This document contains no calculations or measurements, only machine-learned estimates of what each named method would give. Some random noise has been added.

What does ML-predicted HSE06 give for the interstitial trapping energy (energy before capture minus energy after, neutral charge states throughout) of the Pt_i defect bound to the vacancy-dopant cluster Si2V in germanium? 4.33 eV.
In the case of the V(110)/Zr-ended Zr2SnC(0001) (211 MAX structure) interface with F impurities at 5.1e14 cm⁻² (remark: this method has passed no lab check, and failed one on pairs that react), the film-substrate work of separation (including relaxation, with the impurity remaining on the surface where it is more stable) from ML-predicted r2SCAN+rVV10 is 2.4 J/m2.
Here the relaxed film-substrate work of separation for Hf(0001) on LiCl(001) (rock salt structure) with N at 0.40 monolayer coverage between them (remark: this method failed a lab check: a work of adhesion's change between two substrates) is given by ML-predicted r2SCAN+rVV10 as about 0.7 J/m².
Entry for Cr(110) in contact with α-MoB-type WB(112) across an interface containing 13.0 atoms of C per square nanometre (remark: this method has passed no lab check, and failed one on pairs that react): ML-predicted r2SCAN+rVV10 relaxed separation energy per unit area = 1.9 J/m2.
Checked the ML-predicted r2SCAN relaxed work of separation (impurity left on the energetically preferred surface) for a layer of Re(0001) on a substrate of Pb-ended tetragonal perovskite-type PbTiO3(100) with S at a dose of 6.1e14 cm^-2 sandwiched between them (remark: not checked against measurements) and got about 0.15 J/m2.
The entry for an interstitial Mo atom and a single Sn vacancy side by side in SnO (P4/nmm) records the ML-predicted HSE06 association energy (energy released on pairing, with all species neutral) as 1.78 eV.
The segregation energy (best interface site versus semiconductor bulk, negative values favour pile-up) obtained with ML-predicted r2SCAN for Fe at an interstitial site at the interface of PtSn2 (relaxed from COD 1539835) on Si(001) (remark: an idealized interface) is about -1.7 eV.
Going by ML-predicted HSE06, the pairwise binding energy for monolayer WSe2 containing an added Mn atom on top of the layer and O substituting for Se as nearest neighbours (remark: all defects neutral) should be about 0.9 eV.
Question: For a single Zn interstitial in the first coordination shell of the Si_In substitutional defect in InGaZnO4 (P2/m), what is the binding energy (energy released when two neutral defects form a neutral pair) in ML-predicted HSE06? Answer: 0.9 eV.
For the RhSi/Si(001) interface with the H_i defect (remark: an idealized interface), the ML-predicted r2SCAN interfacial dopant segregation energy is -1.2 eV.
Turning to the TiN(001)/NaCl(001) (rock salt structure) stack with 3.9 atoms of H per square nanometre between the layers (remark: this method failed a lab check: a work of adhesion's change between two substrates), the ML-predicted r2SCAN+rVV10 relaxed separation work (lower of the values for leaving the impurity on the film or on the substrate) amounts to about 0.29 J/m².
As for the Na_i defect with one Hf atom in place of a host Be atom as its nearest neighbour in wurtzite BeO, the binding energy (separated minus paired, all defects neutral) with ML-predicted HSE06 comes out at -0.3 eV.
Using ML-predicted r2SCAN, we find that the solute segregation energy (energy with the dopant at its preferred interface site less that with it in the semiconductor) for Sb occupying one Ge site placed at the Bi (arsenic type)-on-Ge(001) interface (remark: an idealized interface) is -0.7 eV.
For Bi substituting for O with Te at a site normally held by O as its nearest neighbour in hafnon, HfSiO4, the complex binding energy (sum of the two neutral formation energies minus that of the neutral pair) at the ML-predicted HSE06 level of theory is about 0.4 eV.
ML-predicted r2SCAN predicts the work of adhesion (energy per area to part the interface into relaxed surfaces, leaving the impurity where the energy is lower) for Pd(001) in contact with Al2O3(11-20) (corundum structure) across an interface containing 9.8 atoms/nm² of S (remark: not checked against measurements) to be 0.1 J/m2.
